Surrogate-model predictions

Crystal & Method & Remark & Work of separation [J/m²] \\
\hline
Lu$_2$Si$_2$O$_7$(010)/BaCl$_2$(100) stack & surrogate r²SCAN+rVV10 & - & 0.69 \\
Pb(001) on a CeO$_2$(110) (fluorite type) substrate & surrogate r²SCAN+rVV10 & this method failed a lab check: a work of adhesion's change between two substrates & 0.8 \\
P63/mmc Ti3Al(20-21) on P-4m2 InGaAs2(100) [zincblende (110)] & surrogate r²SCAN+rVV10 & this method failed a lab check: work of separation & 2.43 \\
LaPd$_3$(110)/Gd$_2$Ti$_2$O$_7$(110) stack & surrogate r²SCAN+rVV10 & this method failed a lab check: work of separation & 1.38 \\
PtGe$_2$(110)/NdS(100) stack & surrogate r²SCAN+rVV10 & - & 1.4 \\
MgB$_9$N(0001)/ilmenite-type CaSnO$_3$(0001) stack & surrogate r²SCAN+rVV10 & - & 0.94 \\
YPt$_3$(100)/Pt$_2$Si(101) stack & surrogate r²SCAN+rVV10 & - & 3.17 \\
TaO$_2$(100)/SrSn(010) stack & surrogate r²SCAN+rVV10 & - & 1.13 \\